Machine-learning estimates, not calculations

rock-salt CdO(100) with a rhombohedral ScAlCO(01$\bar{1}$2) overlayer; ML-estimated r2SCAN+rVV10; work of separation W$_{sep}$: 1.99 J/m2
cubic Rb$_{2}$TeCl$_{6}$(111) with a hexagonal K$_{3}$Bi(0001) overlayer; ML-estimated r2SCAN+rVV10; work of separation W$_{sep}$: 0.34 J/m2
orthorhombic Ta$_{3}$S$_{2}$(010) with a trigonal Ti$_{2}$O(01$\bar{1}$1) overlayer; ML-estimated r2SCAN+rVV10; work of separation W$_{sep}$: 1.46 J/m2
L12 Ni$_{3}$Si(100) with a fcc Cu(111) overlayer; ML-estimated r2SCAN+rVV10; work of separation W$_{sep}$: 4.12 J/m2
TiO$_{2}$(110) [P4$_{2}$/mnm] with a tetragonal CdZnTe$_{2}$(112) [zincblende (110)] overlayer; ML-estimated r2SCAN+rVV10; work of separation W$_{sep}$: 0.6 J/m2
cubic RbCl(100) with a tetragonal Ti$_{2}$N(111) overlayer; ML-estimated r2SCAN+rVV10 (remark: this method failed a lab check: work of separation); work of separation W$_{sep}$: 0.56 J/m2
Pm-3m YAg(110) on Imma BaPbO3(100); ML-estimated r2SCAN+rVV10 (remark: this method failed a lab check: work of separation); work of separation W$_{sep}$: 4.91 J/m2
rhombohedral CrCl$_{3}$(0001) with a hexagonal LiO(0001) overlayer; ML-estimated r2SCAN+rVV10; work of separation W$_{sep}$: 0.38 J/m2
I4/m Ti5Te4(100) on Fm-3m ScAs(100); ML-estimated r2SCAN+rVV10; work of separation W$_{sep}$: 0.53 J/m2
Ca(001) on MgAl2O4(001) (spinel structure); ML-estimated r2SCAN+rVV10 (remark: this method failed a lab check: a work of adhesion's change between two substrates); work of separation W$_{sep}$: 0.6 J/m2
cubic LuS(100) with a rock-salt InTe(111) overlayer; ML-estimated r2SCAN+rVV10; work of separation W$_{sep}$: 1.26 J/m2
Pmc21 AlInN2(110) [wurtzite (10-10)] on P42/nmc ZrO2(101); ML-estimated r2SCAN+rVV10; work of separation W$_{sep}$: 1.99 J/m2
tetragonal CdGeAs$_{2}$(110) with a trigonal Ta$_{2}$C(0001) overlayer; ML-estimated r2SCAN+rVV10 (remark: this method failed a lab check: work of separation); work of separation W$_{sep}$: 3.14 J/m2
antifluorite Li$_{2}$O(111) with a palmierite-type Ba$_{3}$P$_{2}$O$_{8}$(0001) overlayer; ML-estimated r2SCAN+rVV10; work of separation W$_{sep}$: 0.54 J/m2
tetragonal HfO$_{2}$(001) with a MAX-phase Ti$_{2}$AlN(0001) overlayer; ML-estimated r2SCAN+rVV10 (remark: this method failed a lab check: work of separation); work of separation W$_{sep}$: 2.91 J/m2
Ru(0001)/NiGe(011) (MnP type) stack; ML-estimated r2SCAN+rVV10 (remark: this method has passed no lab check, and failed one on pairs that react); work of separation W$_{sep}$: 3.21 J/m2
cubic Ag$_{3}$PO$_{4}$(100) with a tetragonal BaTiO$_{3}$(210) overlayer; ML-estimated r2SCAN+rVV10; work of separation W$_{sep}$: 1.38 J/m2
β′-TaRu(101) with a cubic ZrMo$_{2}$(110) overlayer; ML-estimated r2SCAN+rVV10; work of separation W$_{sep}$: 4.85 J/m2
K(110)/Ti-terminated PbTiO$_{3}$(100) (tetragonal perovskite type) stack; ML-estimated r2SCAN+rVV10 (remark: this method failed a lab check: a work of adhesion's change between two substrates); work of separation W$_{sep}$: 1.08 J/m2
CuPd(110) on C-ended Ti3AlC(111) (antiperovskite structure); ML-estimated r2SCAN+rVV10 (remark: this method has passed no lab check, and failed one on pairs that react); work of separation W$_{sep}$: 3.82 J/m2
tetragonal SnO$_{2}$(110) with a cubic Mo$_{3}$Ga(110) overlayer; ML-estimated r2SCAN+rVV10 (remark: this method failed a lab check: work of separation); work of separation W$_{sep}$: 2.65 J/m2
Im-3m Nb(100) on I41/amd WB(001); ML-estimated r2SCAN+rVV10; work of separation W$_{sep}$: 4.72 J/m2
P63/mmc TaS2(0001) on P4/mbm Nb3B2(100); ML-estimated r2SCAN+rVV10; work of separation W$_{sep}$: 2.26 J/m2
hexagonal GdInO$_{3}$(10$\bar{1}$0) with a cubic TiW(100) [bcc (100)] overlayer; ML-estimated r2SCAN+rVV10 (remark: this method failed a lab check: work of separation); work of separation W$_{sep}$: 2.85 J/m2